Machine-learning estimates for known or invented materials (not simulated directly):

Te0.67Ga0.14Se0.1Sb0.09 glass; ML-r2SCAN+D3 (remark: a learned potential made the glass); E_form -0.09 eV atom⁻¹
amorphous Si38La37Mg14Al11 oxide; ML-r²SCAN (remark: a learned potential made the glass); E_form -3.30 eV atom⁻¹
S0.74Sb0.18Si0.08 glass; ML-r2SCAN+D3 (remark: a learned potential made the glass); E_form -0.19 eV atom⁻¹
silicon strontium titanium oxynitride glass (Si0.73Sr0.16Ti0.11O1.679N0.107); ML-r²SCAN (remark: a learned potential made the glass); E_form -2.88 eV atom⁻¹
amorphous Al59Mg41 oxide; ML-r²SCAN (remark: a learned potential made the glass); E_form -3.00 eV atom⁻¹
Sb0.57S0.43 glass; ML-r2SCAN+D3 (remark: a learned potential made the glass); E_form -0.10 eV atom⁻¹
Si0.67Y0.33O1.83 glass; ML-r²SCAN (remark: a learned potential made the glass); E_form -3.20 eV atom⁻¹
Si0.8Al0.15Ta0.05O1.95 glass; ML-r²SCAN (remark: a learned potential made the glass); E_form -2.93 eV atom⁻¹